# Neural-network predictions for possibly hypothetical materials (not first-principles results)

Tl (10-10)/monolayer PbI2
functional: ML-r²SCAN+rVV10
work of separation without relaxation: 0.3 J m⁻²

PtCoO2 (0001)/ZrMo2O8 (20-1)
functional: ML-r²SCAN+rVV10
remark: this method failed a lab check
ideal work of separation: 2.7 J m⁻²

InFeBi2Au2O9 (P6_3mc, no. 186)
functional: ML-r2SCAN meta-GGA
modulus of elasticity in shear: 38 GPa

Ge0.12Sb0.18Te0.7 glass
functional: ML-r²SCAN+D3
remark: a learned potential made the glass
formation energy per atom: 0.0 eV atom⁻¹